K3Y3PaS8 (space group R-3m) was studied in ML-r2SCAN+rVV10 (remark: without LO-TO splitting), where its top optical phonon equals 296 cm-1. Within ML-PBEsol+U, Eu4Ni4Sb4BrF3 (space group C2/c) (remark: without LO-TO splitting) is found to have a top optical phonon of 286 cm-1.